Values estimated by a neural network for real and hypothetical materials.

ML-r2SCAN+rVV10 with HSE06 band edges predicts that single-layer PtTe2 contacted by Pt(100) (remark: this method failed a lab check) has a barrier height Φ_Bn of 1.00 eV.
ML-r²SCAN gives orthorhombic Ca4NiZn3 (Pmm2, orthorhombic) a plasma frequency of 4.09 eV.
ML-r²SCAN predicts that the neutral Al vacancy in orthorhombic ZnGaAl (Amm2, orthorhombic) (Al-rich) has a formation energy E_f of 0.22 eV.
ML-r²SCAN gives the (100) surface of VW2CoB3 (Cmcm) a surface energy γ of 3.74 J/m2.
ML-r²SCAN predicts that SmNO4 (I41/a) has a κ_L (avg., isotopically pure, 300 K, r2SCAN-BTE) of 5.3 W/m·K.
ML-r2SCAN+U gives trigonal CoSnTeO6 (P-31c, trigonal) (T/K = 300) an isotopically pure κ_ph of 9.3 W/m·K.
ML-r²SCAN predicts that triclinic AcHf2AlSnF17 (P1, triclinic) has an ε_inf of 2.19.
ML-r²SCAN predicts that the neutral Sn vacancy in cubic Ba2GaSn6 (Fm-3m, cubic) (Sn-rich) has a formation energy E_f of 0.25 eV.